Surrogate-model predictions

{"formula": "4H-SiC", "case": "nearest-neighbour configuration of substitutional Ga on the C site and one Se atom in place of a host Si atom", "xc": "surrogate HSE06", "remark": "shallow levels aren't counted", "0/-1 charge-state transition energy above the VBM [eV]": 2.71}
{"formula": "monoclinic HfO2", "case": "W on Hf's site next to interstitial Ni", "xc": "surrogate HSE06", "remark": "shallow levels aren't counted", "transition level above valence band (+3/+2) [eV]": 2.34}
{"formula": "theta-Al2O3", "case": "complex of Ta on the Al site and a W_Al substitution", "xc": "ML-predicted HSE06", "defect-pair binding energy for Ta_Al(+1) + W_Al(0) → Ta_Al–W_Al(+1) [eV]": 0.76}
{"formula": "wurtzite GaN", "case": "Li_Ga-K_i complex", "xc": "ML-predicted HSE06", "complex binding energy for total charge +1 [eV]": 0.8}